amorphous Si19Se65S16 by ML-r2SCAN with HSE06's shift (remark: a learned potential made the glass; this method failed a lab check) → estimated band gap energy by the Tauc method 1.8 eV
amorphous Ge–Si–Te (28 at.% Ge, 25 at.% Si and 47 at.% Te) by ML-r2SCAN with HSE06's shift (remark: a learned potential made the glass; this method failed a lab check) → estimated band gap energy by the Tauc method 0.7 eV
amorphous KSiTiOx (K:Si:Ti = 54:23:23) by ML-r2SCAN with HSE06's shift (remark: a learned potential made the glass; this method failed a lab check) → estimated band gap energy by the Tauc method 4.8 eV
amorphous As–Sb–Te (58 at.% As, 6 at.% Sb and 36 at.% Te) by ML-r2SCAN with HSE06's shift (remark: a learned potential made the glass; this method failed a lab check) → estimated band gap energy by the Tauc method 0.6 eV